Properties predicted by machine learning for real and hypothetical materials

a-Ge₂₅.₄Al₁₄.₃O₃₆.₂N₂₄.₁
functional: ML-r²SCAN
remark: a learned potential made the glass
static dielectric constant: 9.8

amorphous Sn46In32Hf22 oxide
functional: ML-r²SCAN
remark: a learned potential made the glass
static dielectric constant: 16.1

a-Si₀.₇₆₇C₀.₂₃₃:H (27 at.% H, density 1.996 g/cm³)
functional: ML-r²SCAN
remark: a learned potential made the glass
static dielectric constant: 11.5

amorphous silver-zirconium-selenium (49 at.% Ag, 26 at.% Zr and 25 at.% Se)
functional: ML-r²SCAN
remark: a learned potential made the glass
static dielectric constant: 20.1

amorphous germanium-silicon-tellurium (34 at.% Ge, 42 at.% Si and 24 at.% Te)
functional: ML-r²SCAN
remark: a learned potential made the glass
static dielectric constant: 18.4

amorphous S54Si27Ge19 oxide
functional: ML-r²SCAN
remark: a learned potential made the glass
static dielectric constant: 5.28

a-In-Si-Sn-O (cation ratio In:Si:Sn = 69:16:15)
functional: ML-r²SCAN
remark: a learned potential made the glass
static dielectric constant: 14.0

amorphous Al51Si32Hf11Zr6 oxide
functional: ML-r²SCAN
remark: a learned potential made the glass
static dielectric constant: 8.2

a-Zn-Al-In-Sn-O (cation ratio Zn:Al:In:Sn = 51:21:16:12)
functional: ML-r²SCAN
remark: a learned potential made the glass
static dielectric constant: 12.8

a-Sn-In-Zr-O (cation ratio Sn:In:Zr = 60:26:14)
functional: ML-r²SCAN
remark: a learned potential made the glass
static dielectric constant: 16.0

a-Si₂₆.₄La₁₄.₈O₂₆.₅N₃₂.₃
functional: ML-r²SCAN
remark: a learned potential made the glass
static dielectric constant: 15.2

amorphous Zn46In30Sn19Hf5 oxide
functional: ML-r²SCAN
remark: a learned potential made the glass
static dielectric constant: 15.4

amorphous germanium-silicon-tellurium-selenium (46 at.% Ge, 20 at.% Si, 15 at.% Te and 19 at.% Se)
functional: ML-r²SCAN
remark: a learned potential made the glass
static dielectric constant: 18.0

amorphous Ni65La35 oxynitride with 25% N
functional: ML-r²SCAN
remark: a learned potential made the glass
static dielectric constant: 19.8

a-Si₃₁.₈B₇.₅O₃₂.₈N₂₈
functional: ML-r²SCAN
remark: a learned potential made the glass
static dielectric constant: 5.48

a-In-Sn-Te-Zn-O (cation ratio In:Sn:Te:Zn = 33:30:20:17)
functional: ML-r²SCAN
remark: a learned potential made the glass
static dielectric constant: 15.6